A fitted model's guesses for possibly hypothetical materials (not simulated directly):

compound & functional & remark & work of separation [J m-2] \\
\hline
BaTiO$_{3}$(11$\bar{2}$0) (R3m)/IrAs$_{3}$(110) (Im$\bar{3}$) & ML-r2SCAN+rVV10 & this method failed a lab check & 1.09 \\